Machine-learning estimates, not calculations

We ran ML-r2SCAN+rVV10 on the Tc(10-11)/Gd2BiO2(103) interface and found that its work of separation is 2.75 J/m².
When the CuZn(110)–BaO-terminated BaTiO3(001) (cubic perovskite type) interface is calculated with ML-r2SCAN+rVV10 (remark: this method failed a lab check: a work of adhesion's change between two substrates), the work of separation is 0.67 J/m².
When the Re(10-10)/TiN(100) interface is calculated with ML-r2SCAN+rVV10, the work of separation is 2.64 J/m².
When the Ho(10-10)/TbHg(110) interface is calculated with ML-r2SCAN+rVV10, the work of separation is 2.29 J/m².
We ran ML-r2SCAN+rVV10 on CuZn(110) on AlN(11−20) (wurtzite structure) (remark: this method failed its lab check) and found that its work of separation is 1.57 J/m².
When the Cu3Al(001)/NaTmS2(0001) interface is calculated with ML-r2SCAN+rVV10 (remark: this method failed a lab check: work of separation), the work of separation is 0.55 J/m².
When P6/mmm NbAu2(10-11) on P-3m1 CaZn2As2(0001) is calculated with ML-r2SCAN+rVV10 (remark: this method failed a lab check: work of separation), the work of separation is 1.74 J/m².
We ran ML-r2SCAN+rVV10 on the Ni(110)/cubic CdSe(100) interface (remark: this method failed a lab check: work of separation) and found that its work of separation is 1.77 J/m².